ML-r2SCAN with HSE06 band edges predicts that antisite Ti on the Na sublattice (Ti_{Na}) in triclinic Na8Ti8S31 [P1] (in the growth that favours it most) (remark: further charges may be stable) has a formation energy with the Fermi level at midgap of 2.10 eV.